Estimated by a model fitted to DFT

According to ML-r2SCAN+rVV10, the ReB₂(11−20) (rhenium diboride type)–Ag(001) interface (remark: this method has passed no lab check, and failed one on pairs that react) has a separation work of 2.8 J m-2.
According to ML-r2SCAN+rVV10, the γ′-Cu₃Al(001)/tetragonal Sm₂O₂Te(102) interface (remark: this method failed a lab check: work of separation) has an ideal work of separation (W_sep) of 1.2 J m-2.
At the ML-r2SCAN+rVV10 level, Fm-3m TbAs(100) on I4/mcm Ba3TiS5(001) (remark: this method failed a lab check: work of separation) shows an ideal work of separation (W_sep) of 0.7 J m-2.
According to ML-r2SCAN+rVV10, the tetragonal NbP(103)/orthorhombic Ta₅B₆(010) interface has an ideal work of separation (W_sep) of 3.9 J m-2.
According to ML-r2SCAN+rVV10, Im-3m Li(111) on P-6m2 MoC(11-20) has an ideal work of separation (W_sep) of 2.6 J m-2.
At the ML-r2SCAN+rVV10 level, the rutile IrO₂(101)/D03 LaMg₃(111) interface shows an ideal work of separation (W_sep) of 5 J m-2.
At the ML-r2SCAN+rVV10 level, the hexagonal ScB₂(10-11)/fcc Cu(110) interface shows an ideal work of separation (W_sep) of 3.1 J m-2.
At the ML-r2SCAN+rVV10 level, the tetragonal AlInP₂(112) [zincblende (110)]/cubic Tl₂PtCl₆(110) interface shows an ideal work of separation (W_sep) of 0.4 J m-2.
At the ML-r2SCAN+rVV10 level, R-3 Ba2BiSbO6(0001) on F-43m GaSb(110) shows an ideal work of separation (W_sep) of 0.5 J m-2.
At the ML-r2SCAN+rVV10 level, the orthorhombic CuTe(001)/rhombohedral ScCl₃(0001) interface (remark: this method failed a lab check: work of separation) shows an ideal work of separation (W_sep) of 0.2 J m-2.
According to ML-r2SCAN+rVV10, the cubic LaS(100)/trigonal Ni₂In₃(01-11) interface has an ideal work of separation (W_sep) of 1.3 J m-2.
According to ML-r2SCAN+rVV10, the fcc Pt(100)/hexagonal Tm(0001) interface has an ideal work of separation (W_sep) of 5.8 J m-2.
At the ML-r2SCAN+rVV10 level, I4/mcm CuAl2(110) on I4/mcm Ta5Si3(110) shows an ideal work of separation (W_sep) of 3.7 J m-2.
At the ML-r2SCAN+rVV10 level, the hexagonal MoS₂(0001)/cubic Mg₂Sn(110) interface shows an ideal work of separation (W_sep) of 0.4 J m-2.
At the ML-r2SCAN+rVV10 level, the A15 Cr₃Si(111)/PbFCl-type BaHBr(001) interface (remark: this method failed a lab check: work of separation) shows an ideal work of separation (W_sep) of 0.7 J m-2.
According to ML-r2SCAN+rVV10, the TiO2-terminated SrTiO₃(001) (cubic perovskite type)–CuPd(110) interface (remark: this method failed a lab check: a work of adhesion's change between two substrates) has a separation work of 1.3 J m-2.